tetragonal CdP₂, Rh at the P position
functional: ML-r2SCAN, against HSE06's band edges
defect's deepest level, from the nearer band edge: 0.76 eV

Gd₂AlSi₂ (C2/c, #15)
functional: ML-r²SCAN
log moment slope with log volume: 0.07

Hf₃AgAl₃Sn₂ (P6̄2m, #189)
functional: ML-r²SCAN
permittivity at 633 nm (ε1): 5.1

Ga₇CoO₁₂ (P1̄, #2), T = 300 K
functional: ML-r²SCAN
lattice thermal conductivity (c): 15.2 W/(m K)

KAsO₃ (P4mm, #99)
functional: ML-r²SCAN
electron mass (along c): 0.83 m_e

C₆H₈AgPdF₄Gd₄ (P1̄, #2)
functional: ML-r2SCAN+rVV10
predicted least direct gap: 1.25 eV

LaAu₄Zn₆ (P6̄m2, #187)
functional: ML-r²SCAN
bulk over shear modulus: 5.39

CaCeO₂Br (P2₁/m, #11)
functional: ML-r2SCAN shifted to the HSE06 gap
birefringence at long wavelengths: 0.051

cubic Yb(100)/cubic PrN(100)
functional: ML-r2SCAN+rVV10
shortest distance across: 2.40 Å

Sc₂Zn₂GaCu₁₀Si₂ (C2/m, #12)
functional: ML-r²SCAN
absorption of a small sphere in water (400 to 700 nm): 19.3 μm²/μm³

LaAsO₄ (P6₂22, #180)
functional: ML-r²SCAN
largest longitudinal d: 0.0 pC/N

Dy₄PdGa₁₂ (Im3̄m, #229)
functional: ML-r²SCAN
reflectance (633 nm): 63.4 %

YMgRh₄Ag₂ (I4/mmm, #139)
functional: ML-r²SCAN
rms Fermi velocity: 3.56 ×10⁵ m/s

CuMg₂ScSe₄ (Cm, #8), T = 300 K
functional: ML-r2SCAN+rVV10
median lifetime (heat carriers): 15.9 ps

Ta₃Ru₄Al (Pmmm, #47)
functional: ML-r²SCAN
elastic constant (C13): 199 GPa

Fr₆Li₂Sc₃AgF₁₈ (P2₁, #4)
functional: ML-r²SCAN
hole density of states mass: 25.7 m_e